These calculated values have been blurred a little, so none is exact

approximate r2SCAN run on GaN, +4 state of Ge(i), wurtzite (remark: In r2SCAN a form with the displaced host atom further from the guest, or the host further rearranged, lies up to 0.5 eV below the lowest compact form) finished: activation energy for migration (within the (0 0 1) plane) = 1.76 eV
approximate r2SCAN run on θ-Al2O3, vacancy-mediated Cl_O (V_O partner) with charge +1 (remark: At the highest saddle the closed shell isn't the lowest electronic state) finished: migration enthalpy (along [0 1 0]) = 4.76 eV